Machine-learning estimates, not calculations

## HfO2, In on interstitial sites, q = +3, monoclinic
ML-HSE06 results
migration barrier: 2.39 eV

## zinc-blende GaSb, substitutional Mn on the Ga sublattice beside a Fe atom occupying a Ga site
ML-HSE06 results
remark: shallow levels aren't counted
ε(0/-1) referenced to the valence band edge: 0.02 eV

## YOF (R-3m), +1 state of interstitial As atoms, rhombohedral
ML-r2SCAN results
activation energy for migration: 1.54 eV

## 4H-SiC (P63mc), Sb_C-Cu_i complex
ML-estimated HSE06 results
binding energy for all-neutral constituents: 1.35 eV

## α-quartz SiO2, first-neighbour pair formed by Ge occupying one Si site and substitutional P on the O site
ML-HSE06 results
binding energy of the pair in charge state +1: 0.81 eV

## h-BN (P63/mmc), Ge on B's site next to Zr on B's site
surrogate HSE06 results
remark: shallow levels aren't counted
+2/+1 level relative to the VBM: 2.21 eV

## wurtzite GaN (P63mc), Mn on Ga's site next to interstitial O
ML-predicted HSE06 results
remark: shallow levels aren't counted
thermodynamic +1/0 level above the valence band: 0.79 eV

## rutile SnO2, C on O's site next to a vacancy of Sn
surrogate HSE06 results
binding energy for C_O(+2) + v_Sn(-2) → C_O–v_Sn(0): 6.42 eV

## bixbyite In2O3, substitutional Fe on the In sublattice paired with a Na_i interstitial
ML-estimated HSE06 results
remark: shallow levels aren't counted
position of the +1/0 level above the VBM: 1.92 eV

## 2H-WS2, N atom occupying a S lattice site adjacent to vanadium in an interstitial position
estimated hybrid DFT (HSE06) results
binding energy (positive if they attract) (N_S(-1) + vanadium_i(+1) → N_S–vanadium_i(0)): 1.17 eV

## wurtzite AlN, complex of a Fe atom occupying an Al site and an O_i interstitial
ML-predicted HSE06 results
binding energy when E_F lies at the conduction band's bottom: -0.59 eV

## rutile TiO2, P_i(-1)
estimated HSE06 results
rate-limiting migration barrier: 1.31 eV